# ML estimates for materials that may not exist

We ran an ML model of a learned potential on non-crystalline Si32.8Y4.5O43.9N18.8 and found that its density is 2.87 g/cm³. When amorphous Si69Pa31 oxide is calculated with an ML model of a learned potential, the density is 3.18 g/cm³. We ran an ML model of a learned potential on amorphous Ge48Si13Te39 and found that its density is 4.90 g/cm³. We ran an ML model of a learned potential on non-crystalline germanium-silicon-arsenic-tellurium-sulfur (33 at.% Ge, 6 at.% Si, 6 at.% As, 10 at.% Te and 45 at.% S) and found that its density is 3.46 g/cm³.